non-crystalline Y$_{20.3}$Si$_{15.8}$Hf$_{4.5}$O$_{36.2}$N$_{23.2}$
functional: ML-r²SCAN
remark: a learned potential made the glass
static dielectric constant: 15.6

Na25ZrNb7O32 [P1]
functional: ML-r²SCAN
shear modulus: 42.4 GPa

Pa(SO4)3 [P63/m]
functional: ML-r²SCAN
shear modulus: 14.7 GPa

amorphous Cu47Ge27Co14Ga12 oxide
functional: ML-r²SCAN with HSE06's shift
remark: a learned potential made the glass; this method failed a lab check
predicted Tauc gap: 3.58 eV